Estimates, from a fitted model

# ML-estimated ion-clamped dielectric constant
Ca2Mn0.3Co0.7WO6 4.52
SnRbF5 1.98
CdHoO3 3.91
Al0.6208La0.0192In0.13Ga0.23N 4.65
Zr3HoAs3I3Cl3 7.0
strontium hafnium selenide (SrHfSe3) 8.3
Cr2HoO4 4.74
CeFe4Si12 24.3
Zn0.52Mn0.48S 5.3
Al0.532B0.028In0.03Ga0.41N 4.55
Nd0.96Gd0.04AlO3 4.20
Cd6Mg3Ba3P8 9.8
NiCs6S4 3.71
Hg2Cs3Br7 3.21
Dy0.4Yb1.6V2O7 5.8
NbK3S4 3.79